None of the values below was calculated or measured; each is a machine-learned estimate of what the named method would yield. Some random noise has been added.

The dopant segregation energy that ML-r2SCAN meta-GGA assigns to hafnium at an interstitial site at the Si(001) face beneath a layer of amorphous La2O3 (remark: an idealized interface; a learned potential made the glass) is about -1.52 eV.
For the interfacial segregation energy of the tantalum interstitial located at the Si(111)/TiB2 boundary (remark: an idealized interface), ML-r2SCAN meta-GGA yields about -2.04 eV.
Note that the ML-r2SCAN meta-GGA segregation energy (final minus initial energy as the dopant leaves the semiconductor interior for the best interface site) for the Ge_Si substitutional defect at the junction of Yb and Si(110) (remark: an idealized interface) is -0.1 eV.
If ML-r2SCAN meta-GGA is used for the Zr_i defect at the Ge(001) face beneath a layer of amorphous Sc0.9Si0.1O1.55 (remark: an idealized interface; a learned potential made the glass), the resulting solute segregation energy (energy with the dopant at its preferred interface site less that with it in the semiconductor) is about -5.9 eV.
Within the ML-r2SCAN meta-GGA approximation, the interface segregation energy (lowest-energy interface site minus semiconductor bulk site) for the Zn_i defect located at the SiGe(110)/Ru2Si (Co2Si type) boundary (remark: an idealized interface) takes the value -1.8 eV.
Density functional theory with ML-r2SCAN meta-GGA puts the energy of segregation (dopant at the optimal interface site minus dopant in the semiconductor) for the Hf_i defect at the interface of Ge(111) with an overlayer of Mo3Ge (remark: an idealized interface) at -2.8 eV.
At the ML-r2SCAN meta-GGA level, the segregation energy (best interface site versus semiconductor bulk, negative values favour pile-up) for interstitial nickel at the boundary between Ge(110) and a film of Ni3Ge (remark: an idealized interface) is about -1.6 eV.
For the segregation energy (best interface site versus semiconductor bulk, negative values favour pile-up) of sodium at an interstitial site at the interface that Ge(001) forms with VRh3 (remark: an idealized interface), ML-r2SCAN meta-GGA yields -1.5 eV.
Note that the ML-r2SCAN meta-GGA interfacial dopant segregation energy for an interface between LaGe and Si(111) containing an interstitial hydrogen atom (remark: an idealized interface) is -1.3 eV.
Checked the ML-r2SCAN meta-GGA segregation energy (minimum dopant energy over interface sites minus its energy within the semiconductor) for an extra lithium atom between lattice sites at the buried interface of amorphous Al2Hf2O7-covered Si(001) (remark: an idealized interface; a learned potential made the glass) and got -1.7 eV.
